Machine-learning estimates, not calculations

Compound  Functional  Remark  Result
F-43m InAs(110) on C2221 Y3TaO7(100)  ML-r2SCAN+rVV10  -  work per unit area to separate the interface into two free surfaces 0.84 J/m^2
cubic La(100)/hexagonal SrCuAs(10-10)  ML-r2SCAN+rVV10  this method failed a lab check: work of separation  work per unit area to separate the interface into two free surfaces 1.55 J/m^2
orthorhombic CrB(111)/orthorhombic Cs2Se3(010)  ML-r2SCAN+rVV10  this method failed a lab check: work of separation  work per unit area to separate the interface into two free surfaces 1.04 J/m^2
P4/mmm SrNb4O6(001) on F-43m InSb(100)  ML-r2SCAN+rVV10  this method failed a lab check: work of separation  work per unit area to separate the interface into two free surfaces 0.95 J/m^2
hexagonal Pt2Ge(10-11)/cubic MgAg(110)  ML-r2SCAN+rVV10  -  work per unit area to separate the interface into two free surfaces 2.82 J/m^2
P6/mmm NdGa2(0001) on Fm-3m BaF2(111)  ML-r2SCAN+rVV10  this method failed a lab check: work of separation  work per unit area to separate the interface into two free surfaces 1.04 J/m^2
trigonal Ti2O(0001)/orthorhombic Ag2BaSnSe4(001)  ML-r2SCAN+rVV10  this method failed a lab check: work of separation  work per unit area to separate the interface into two free surfaces 2.62 J/m^2
Ca(001) on top of matlockite-type BiOCl(001)  ML-r2SCAN+rVV10  this method failed a lab check: a work of adhesion's change between two substrates  reversible work per unit area to separate the interface into two free surfaces 0.82 J/m^2
fluorite-type NiSi2(110)/cubic CdTe(110)  ML-r2SCAN+rVV10  this method failed a lab check: work of separation  work per unit area to separate the interface into two free surfaces 0.58 J/m^2
tetragonal Ta5Si3(110)/zinc-blende AlSb(110)  ML-r2SCAN+rVV10  this method failed a lab check: work of separation  work per unit area to separate the interface into two free surfaces 2.4 J/m^2
Li(110) on top of Si-terminated 312 MAX-type Ti3SiC2(0001)  ML-r2SCAN+rVV10  this method has passed no lab check, and failed one on pairs that react  reversible work per unit area to separate the interface into two free surfaces 2.39 J/m^2
tetragonal Ti4O5(100)/monoclinic Ni5Ge3(100)  ML-r2SCAN+rVV10  -  work per unit area to separate the interface into two free surfaces 2.94 J/m^2